Surrogate-model predictions

Q: What does ML-predicted r²SCAN+rVV10 give for I-43m Li3NbO4(110) on Fm-3m SrF2(110)?
A: The interface separation energy is 0.9 J/m2.

Task: estimate the ML-predicted r²SCAN+rVV10 result for the cubic La(100)/tetragonal Hf₂Ge(101) interface.
Answer: interface separation energy 2.34 J/m2

Q: What does ML-predicted r²SCAN+rVV10 give for the orthorhombic Ag₃Sn(100)/hexagonal Ti(0001) interface?
A: The interface separation energy is 3.16 J/m2.

Q: What does ML-predicted r²SCAN+rVV10 give for the tetragonal LaOBr(001)/rhombohedral KErTe₂(11-20) interface?
A: The interface separation energy is 0.26 J/m2.

Q: What does ML-predicted r²SCAN+rVV10 give for the cubic MgAg(100)/orthorhombic GeAsSe(001) interface (remark: this method failed a lab check: work of separation)?
A: The interface separation energy is 1.02 J/m2.

Q: What does ML-predicted r²SCAN+rVV10 give for the body-centered cubic K(110)/hexagonal close-packed Os(0001) interface?
A: The interface separation energy is 1.35 J/m2.

Q: What does ML-predicted r²SCAN+rVV10 give for P42/mnm NiF2(100) on Pm-3m SrZrO3(100)?
A: The interface separation energy is 1.12 J/m2.

Q: What does ML-predicted r²SCAN+rVV10 give for the cubic Mg₃NF₃(100)/anti-K2NiF4-type Ca₄Bi₂O(001) interface?
A: The interface separation energy is 0.61 J/m2.

Q: What does ML-predicted r²SCAN+rVV10 give for the α-Ti₃AlC₂(0001)/cubic HfRu(110) interface?
A: The interface separation energy is 4.28 J/m2.

Q: What does ML-predicted r²SCAN+rVV10 give for Cmmm Ta5B6(111) on Cmmm Nb5B6(010)?
A: The interface separation energy is 5.4 J/m2.

Q: What does ML-predicted r²SCAN+rVV10 give for the monoclinic V₂O₅(001)/cubic ZnTe(110) interface?
A: The interface separation energy is 0.47 J/m2.

Task: estimate the ML-predicted r²SCAN+rVV10 result for the cubic LaPd₃(100)/orthorhombic Ag₂GeS₃(110) interface (remark: this method failed a lab check: work of separation).
Answer: interface separation energy 2.24 J/m2

Q: What does ML-predicted r²SCAN+rVV10 give for the tetragonal Nb₃B₂(100)/half-Heusler DyNiSb(110) interface (remark: this method failed a lab check: work of separation)?
A: The interface separation energy is 3.08 J/m2.

Q: What does ML-predicted r²SCAN+rVV10 give for the cubic TmAu(100)/hexagonal close-packed Os(0001) interface?
A: The interface separation energy is 4.04 J/m2.

Task: estimate the ML-predicted r²SCAN+rVV10 result for Ce(001) on top of VSi-terminated V₃Si(001) (A15 structure) (remark: this method has passed no lab check, and failed one on pairs that react).
Answer: work of interfacial separation per unit area 3.07 J/m2

Task: estimate the ML-predicted r²SCAN+rVV10 result for the fcc Cu(100)/cubic antiperovskite K₃OI(110) interface (remark: this method failed a lab check: work of separation).
Answer: interface separation energy 0.42 J/m2